Estimates for ideal, clean interfaces

Task: estimate the ML-predicted r²SCAN+rVV10 result for a film of orthorhombic RuAl2(101) on trigonal SiO2(10-10).
Answer: ideal work of separation (W_sep) 2.7 J/m^2

Q: What does ML-predicted r²SCAN+rVV10 give for a film of hexagonal Pt2Ge(10-10) on tetragonal Hf3Si2(100)?
A: The ideal work of separation (W_sep) is 5.3 J/m^2.

Q: What does ML-predicted r²SCAN+rVV10 give for a film of orthorhombic K2S3(010) on trigonal GeO2(10-11)?
A: The ideal work of separation (W_sep) is 0.9 J/m^2.

Task: estimate the ML-predicted r²SCAN+rVV10 result for a film of tetragonal Co2B(110) on hexagonal Tm(0001).
Answer: ideal work of separation (W_sep) 4.5 J/m^2